Estimates for ideal, clean interfaces

ML-predicted r2SCAN+rVV10 predicts that a hexagonal Pt2Si3(0001)/hexagonal InGaO3(10-12) junction (remark: this method failed a lab check: work of separation) has a work of separation of 2.2 J/m².
ML-predicted r2SCAN+rVV10 predicts that a mullite-type Bi2Al4O9(100)/antifluorite potassium telluride (110) junction has a work of separation of 0.8 J/m².
ML-predicted r2SCAN+rVV10 predicts that Fd-3m NdMg2(111) on P63mc GaN(10-10) (remark: this method failed a lab check: work of separation) has a work of separation of 2.7 J/m².
ML-predicted r2SCAN+rVV10 gives a MAX-phase V2GaC(0001)/cubic ZrMo2(111) junction a work of separation of 5.3 J/m².
ML-predicted r2SCAN+rVV10 predicts that Pmna PdP2O6(010) on P-43n Ag3PO4(100) has a work of separation of 0.5 J/m².
ML-predicted r2SCAN+rVV10 gives a tetragonal Nb5Ge3(110)/hexagonal BaAg5(0001) junction a work of separation of 2.4 J/m².
ML-predicted r2SCAN+rVV10 gives a trigonal titanium diselenide (0001)/rhombohedral HgIn(11-20) junction a work of separation of 0.6 J/m².
ML-predicted r2SCAN+rVV10 gives a tetragonal Hf5Te4(110)/hexagonal lithium phosphide (0001) junction (remark: this method failed a lab check: work of separation) a work of separation of 0.6 J/m².
ML-predicted r2SCAN+rVV10 gives F-43m AlP(110) on F-43m ScPtSb(110) a work of separation of 1.3 J/m².
ML-predicted r2SCAN+rVV10 gives Fm-3m PtSn2(111) on Fm-3m ScSe(100) a work of separation of 1.2 J/m².
ML-predicted r2SCAN+rVV10 gives a tetragonal BaNb4O6(001)/orthorhombic Ir2Si(010) junction a work of separation of 1.8 J/m².
ML-predicted r2SCAN+rVV10 predicts that Pnma Cr3C2(001) on I-42d CdGeAs2(101) (remark: this method failed a lab check: work of separation) has a work of separation of 2.3 J/m².
ML-predicted r2SCAN+rVV10 predicts that a CrB-type tantalum monoboride (010)/trigonal nickel ditelluride (0001) junction has a work of separation of 3 J/m².
ML-predicted r2SCAN+rVV10 gives a fcc silver(111)/ferroelectric orthorhombic zirconia(100) junction (remark: this method failed a lab check: work of separation) a work of separation of 0.7 J/m².
ML-predicted r2SCAN+rVV10 predicts that P4/mmm CoPt(100) on P42/m PdS(110) (remark: this method failed a lab check: work of separation) has a work of separation of 2.2 J/m².
ML-predicted r2SCAN+rVV10 gives an orthorhombic ruthenium diboride (110)/cubic Mo3Ge(110) junction a work of separation of 4.8 J/m².
ML-predicted r2SCAN+rVV10 gives a cubic Pd3Sn(100)/cubic zinc sulfide (100) junction (remark: this method failed a lab check: work of separation) a work of separation of 1.7 J/m².
ML-predicted r2SCAN+rVV10 gives a cubic Cu3VS4(100)/tetragonal tungsten trioxide (001) junction a work of separation of 0.5 J/m².
ML-predicted r2SCAN+rVV10 predicts that P63/mmc NbSe2(0001) on F-43m GaSb(110) (remark: this method failed a lab check: work of separation) has a work of separation of 0.4 J/m².
ML-predicted r2SCAN+rVV10 gives a tetragonal zinc germanium phosphide (100)/orthorhombic LiC(112) junction a work of separation of 0.8 J/m².
ML-predicted r2SCAN+rVV10 predicts that Fm-3m CaSe(100) on C2/m BiSe2(100) has a work of separation of 0.5 J/m².
ML-predicted r2SCAN+rVV10 predicts that an orthorhombic titanium digermanide (010)/trigonal MgBe2N2(0001) junction (remark: this method failed a lab check: work of separation) has a work of separation of 0.8 J/m².
ML-predicted r2SCAN+rVV10 gives Ni(001) on Li2CO3(001) (zabuyelite structure) (remark: this method failed a lab check: a work of adhesion's change between two substrates) a work of separation of 0.6 J/m².
ML-predicted r2SCAN+rVV10 predicts that a CaFe2O4-type strontium indate (100)/tetragonal boron arsenate (100) junction has a work of separation of 0.5 J/m².
ML-predicted r2SCAN+rVV10 gives I-42d AgInS2(101) on C2/m SrBi2O4(100) a work of separation of 0.4 J/m².
ML-predicted r2SCAN+rVV10 gives a B2 PrMg(110)/CsCl-type PrHg(111) junction a work of separation of 1.8 J/m².
ML-predicted r2SCAN+rVV10 predicts that the strontium(001)–aluminum fluoride (01−12) interface (remark: this method failed a lab check: a work of adhesion's change between two substrates) has a work of separation of 0.8 J/m².
ML-predicted r2SCAN+rVV10 gives R-3m Bi2GeTe4(0001) on R-3c PrAlO3(01-12) a work of separation of 0.6 J/m².
ML-predicted r2SCAN+rVV10 gives Pbcm PbO(100) on F-43m TaRuSb(110) a work of separation of 0.8 J/m².
ML-predicted r2SCAN+rVV10 gives Fm-3m NbN(100) on P63/mcm Hf5Si3(10-10) a work of separation of 3.4 J/m².
ML-predicted r2SCAN+rVV10 predicts that a cubic Ir3Ge7(100)/hexagonal SrCuAs(10-10) junction (remark: this method failed a lab check: work of separation) has a work of separation of 1.7 J/m².
ML-predicted r2SCAN+rVV10 predicts that a hexagonal titanium diboride (10-11)/orthorhombic Nb2B3(111) junction has a work of separation of 3.6 J/m².